Estimated by a model fitted to DFT

estimated hybrid DFT (HSE06) run on zinc blende Si0.5Ge0.5 (F-43m), Si vacancy complexed with an Au-on-Ge substitution (V_{Si}–Au_{Ge}), ordered alloy (remark: shallow levels aren't counted) finished: (-1/0) defect level above the top of the valence band = 0.3 eV
surrogate hybrid DFT (HSE06) run on hexagonal GaN, K in an interstitial position complexed with a Fe-on-Ga substitution (K_{i}–Fe_{Ga}) (remark: shallow levels aren't counted) finished: (0/+1) defect level above the top of the valence band = 2.07 eV
estimated hybrid DFT (HSE06) run on 3C-SiC (F-43m), Ge on C's site next to a vacancy of C (remark: shallow levels aren't counted) finished: (0/+2) defect level above the top of the valence band = 1.62 eV
estimated hybrid DFT (HSE06) run on c-Si, Sb on a lattice site complexed with Mg on a lattice site (Sb_{Si}–Mg_{Si}) (remark: shallow levels aren't counted) finished: (-1/0) defect level above the top of the valence band = 0.32 eV
ML-predicted hybrid DFT (HSE06) run on monoclinic ZrO2, Zr vacancy complexed with a Sc-on-Zr substitution (V_{Zr}–Sc_{Zr}) (remark: shallow levels aren't counted) finished: (-2/-1) defect level above the top of the valence band = 2.14 eV
ML-predicted hybrid DFT (HSE06) run on anatase TiO2 (I4_1/amd), K in an interstitial position complexed with Fe in an interstitial position (K_{i}–Fe_{i}) (remark: shallow levels aren't counted) finished: (+3/+4) defect level above the top of the valence band = 1.49 eV
estimated hybrid DFT (HSE06) run on ordered Hf0.5Zr0.5O2 (Pc), W-on-Zr substitution complexed with a Sc-on-Zr substitution (W_{Zr}–Sc_{Zr}), ordered alloy (remark: shallow levels aren't counted) finished: (0/+1) defect level above the top of the valence band = 3.31 eV
estimated hybrid DFT (HSE06) run on baddeleyite-type HfO2, vanadium in an interstitial position complexed with N in an interstitial position (remark: shallow levels aren't counted) finished: (+4/+5) defect level above the top of the valence band = 1.08 eV
ML-hybrid DFT (HSE06) run on zincite (ZnO), Sb-on-Zn substitution complexed with a P-on-O substitution (Sb_{Zn}–P_{O}) (remark: shallow levels aren't counted) finished: (+2/+3) defect level above the top of the valence band = 0 eV
ML-hybrid DFT (HSE06) run on β-Si3N4 (P63/m), Mg on Si's site next to Y on Si's site (remark: shallow levels aren't counted) finished: (-1/0) defect level above the top of the valence band = 1.09 eV
estimated hybrid DFT (HSE06) run on tetragonal SnO, N-on-O substitution complexed with a N-on-O substitution (N_{O}–N_{O}) (remark: shallow levels aren't counted) finished: (-2/-1) defect level above the top of the valence band = 0.41 eV
estimated hybrid DFT (HSE06) run on BN (F-43m), Zr on B's site next to interstitial H (remark: shallow levels aren't counted) finished: (-1/0) defect level above the top of the valence band = 5.71 eV
ML-estimated hybrid DFT (HSE06) run on InGaZnO4 (P2/m), Ca on In's site next to a vacancy of In, an ordered alloy (remark: shallow levels aren't counted) finished: (-4/-3) defect level above the top of the valence band = 2.09 eV
ML-hybrid DFT (HSE06) run on CaF2 (Fm-3m), O on F's site next to Sb on Ca's site (remark: shallow levels aren't counted) finished: (-2/0) defect level above the top of the valence band = 7.27 eV
ML-estimated hybrid DFT (HSE06) run on zinc-blende AlAs (F-43m), K on Al's site next to Sc on Al's site (remark: shallow levels aren't counted) finished: (0/+2) defect level above the top of the valence band = 0.17 eV
surrogate hybrid DFT (HSE06) run on cubic Sc2O3 (Ia-3), Cr in an interstitial position complexed with a Be-on-Sc substitution (Cr_{i}–Be_{Sc}) (remark: shallow levels aren't counted) finished: (-1/0) defect level above the top of the valence band = 4.53 eV
ML-hybrid DFT (HSE06) run on ZB GaAs, Fe in an interstitial position complexed with a Zn-on-Ga substitution (Fe_{i}–Zn_{Ga}) (remark: shallow levels aren't counted) finished: (-1/0) defect level above the top of the valence band = 1.14 eV
surrogate hybrid DFT (HSE06) run on hexagonal La2O3 (P-3m1), interstitial H next to interstitial vanadium (V, which isn't a vacancy) (remark: shallow levels aren't counted) finished: (-2/-1) defect level above the top of the valence band = 4.83 eV
ML-predicted hybrid DFT (HSE06) run on β-Ga2O3 (C2/m), N-on-O substitution complexed with an Al-on-Ga substitution (N_{O}–Al_{Ga}) (remark: shallow levels aren't counted) finished: (+3/+4) defect level above the top of the valence band = 0.83 eV
ML-hybrid DFT (HSE06) run on wurtzite BeO (P6_3mc), Cr in an interstitial position complexed with a Ta-on-Be substitution (Cr_{i}–Ta_{Be}) (remark: shallow levels aren't counted) finished: (-2/-1) defect level above the top of the valence band = 8.59 eV
ML-predicted hybrid DFT (HSE06) run on quartz-type GeO2, O vacancy complexed with a Cd-on-Ge substitution (V_{O}–Cd_{Ge}) (remark: shallow levels aren't counted) finished: (-2/-1) defect level above the top of the valence band = 4.04 eV
ML-predicted hybrid DFT (HSE06) run on 2H-AlN, Zn-on-Al substitution complexed with a C-on-N substitution (Zn_{Al}–C_{N}) (remark: shallow levels aren't counted) finished: (-2/-1) defect level above the top of the valence band = 2.9 eV
ML-predicted hybrid DFT (HSE06) run on ceria (CeO2), P-on-Ce substitution complexed with an Al-on-Ce substitution (P_{Ce}–Al_{Ce}) (remark: shallow levels aren't counted) finished: (-2/0) defect level above the top of the valence band = 3.12 eV
ML-hybrid DFT (HSE06) run on ZrSiO4 (I4_1/amd), P-on-Si substitution complexed with a Cu-on-Si substitution (P_{Si}–Cu_{Si}) (remark: shallow levels aren't counted) finished: (0/+1) defect level above the top of the valence band = 1.26 eV
ML-predicted hybrid DFT (HSE06) run on cuprite (Cu2O), W-on-Cu substitution complexed with an In-on-Cu substitution (W_{Cu}–In_{Cu}) (remark: shallow levels aren't counted) finished: (+1/+2) defect level above the top of the valence band = 0.64 eV
estimated hybrid DFT (HSE06) run on 2H-MoS2 (P63/mmc), Cl on S's site next to interstitial Li (remark: shallow levels aren't counted) finished: (+1/+2) defect level above the top of the valence band = 0.54 eV
estimated hybrid DFT (HSE06) run on α-Al2O3 (R-3c), Cu in an interstitial position complexed with a Re-on-Al substitution (Cu_{i}–Re_{Al}) (remark: shallow levels aren't counted) finished: (-3/-2) defect level above the top of the valence band = 7.86 eV
ML-predicted hybrid DFT (HSE06) run on α-quartz SiO2 (P3221), Nb on Si's site next to interstitial N (remark: shallow levels aren't counted) finished: (-2/-1) defect level above the top of the valence band = 7.18 eV
ML-hybrid DFT (HSE06) run on Ge-I, Cr in an interstitial position complexed with Cr in an interstitial position (Cr_{i}–Cr_{i}) (remark: shallow levels aren't counted) finished: (+1/+2) defect level above the top of the valence band = 0.34 eV
ML-estimated hybrid DFT (HSE06) run on zinc blende ZnS, Ni in an interstitial position complexed with Na in an interstitial position (Ni_{i}–Na_{i}) (remark: shallow levels aren't counted) finished: (+1/+2) defect level above the top of the valence band = 0.97 eV
surrogate hybrid DFT (HSE06) run on tetragonal rutile SnO2, Ni in an interstitial position complexed with an O vacancy (Ni_{i}–V_{O}) (remark: shallow levels aren't counted) finished: (+1/+2) defect level above the top of the valence band = 2.23 eV
ML-predicted hybrid DFT (HSE06) run on bixbyite In2O3 (Ia-3), Na-on-In substitution complexed with a C-on-O substitution (Na_{In}–C_{O}) (remark: shallow levels aren't counted) finished: (+2/+4) defect level above the top of the valence band = 1.85 eV